Surrogate-model predictions

Calculations on Pt(111) deposited on UO₃(100) with ML-r2SCAN+rVV10 (remark: this method failed a lab check: work of separation) yield an interface separation energy of 0.99 J/m2.